Estimated by a model fitted to DFT

Calculations on mobile interstitial Sn carrying total charge 0 in ZnO (wurtzite) with ML-estimated r2SCAN yield a kinetic barrier to long-range diffusion of 0.94 eV.
Calculations on vacancy-mediated Cr_Si (V_Si partner) in the 0 charge state in Si (diamond-cubic) with estimated HSE06 yield a hopping barrier for long-range diffusion of 1.6 eV.
Calculations on migration of interstitial Ni in TiO2 in P42/mnm (rutile, charge +3) with estimated r2SCAN yield a long-range migration barrier of 0.92 eV.
With estimated r2SCAN, we obtain for interstitially diffusing Si in the -2 charge state in CdTe in F-43m (zinc-blende) an activation energy for migration of 0.84 eV.
Calculations on Fe interstitial carrying total charge +2 in GeO2 (rutile) with ML-r2SCAN yield an activation energy for migration of 0.91 eV.
With estimated r2SCAN, we obtain for vacancy-assisted Na on Al sites (with V_Al), q = -5 in α-Al2O3 a migration barrier of 2.44 eV.
Calculations on the interstitial Mn atom [0] in GaAs in F-43m (zinc-blende) with estimated r2SCAN yield a kinetic barrier to long-range diffusion of 0.42 eV.
With ML-r2SCAN, we obtain for Re hopping via vacancies in Ge in Fd-3m (diamond-cubic, on Ge's site, paired with a vacancy of Ge, charge 0) a migration barrier of 1.39 eV.
With surrogate r2SCAN, we obtain for interstitially diffusing Ru in charge state +2 in ZnS (zinc-blende) a migration barrier of 1.27 eV.
Calculations on Si migration by the interstitial mechanism in SnO2 in P42/mnm (rutile, charge +2) with ML-predicted HSE06 yield a rate-limiting migration barrier of 1.31 eV.
With estimated r2SCAN, we obtain for S_O with a neighbouring V_O, q = +2 in Y2O3 in Ia-3 (bixbyite) a migration barrier of 1.88 eV.
Calculations on the +2 state of mobile interstitial Hf in BAs in F-43m (zinc-blende) with estimated HSE06 yield a migration barrier of 2.74 eV.
Calculations on Ba atom at an interstitial site in charge state +2 in HfO2 (polar orthorhombic) with ML-HSE06 yield an activation energy for migration of 2.13 eV.
With estimated r2SCAN, we obtain for the Ag_Nb–V_Nb complex in Nb in Im-3m (bcc) an energy barrier for diffusion (excluding formation) of 1.07 eV.
Calculations on Ta on the Si site paired with a Si vacancy in TiSi2 in Fddd (C54) with ML-estimated r2SCAN yield a kinetic barrier to long-range diffusion of 1.88 eV.
With surrogate r2SCAN, we obtain for migration of interstitial Hf in ZnSe in F-43m (zinc-blende, charge +2) an activation energy for migration of 1.33 eV.
Calculations on mobile interstitial Si with charge +1 in AlAs in F-43m (zinc-blende) with ML-HSE06 yield a long-range migration barrier of 1.09 eV.
With ML-r2SCAN, we obtain for diffusing Te interstitials, q = +4 in La2O3 (hexagonal) a migration enthalpy of 1.84 eV.
Calculations on Ti-site K with an adjacent Ti vacancy in rock-salt TiN with ML-estimated r2SCAN yield a migration barrier of 3.5 eV.
Calculations on Co_i in the +2 charge state in LaAlO3 (rhombohedral) with surrogate HSE06 yield a rate-limiting migration barrier of 2.4 eV.
Calculations on the +2 state of O atom at an interstitial site in SiC in P63mc (4H) with surrogate HSE06 yield a migration barrier of 3.25 eV.
Calculations on vacancy-assisted S on C sites (with V_C) [+2] in C in Fd-3m (diamond-cubic) with ML-predicted r2SCAN yield a kinetic barrier to long-range diffusion of 7.84 eV.
With ML-estimated HSE06, we obtain for diffusing He interstitials carrying total charge 0 in zinc-blende ZnTe a long-range migration barrier of 0.6 eV.
With ML-HSE06, we obtain for interstitially diffusing Pt carrying total charge 0 in YOF (rhombohedral) a kinetic barrier to long-range diffusion of 1.43 eV.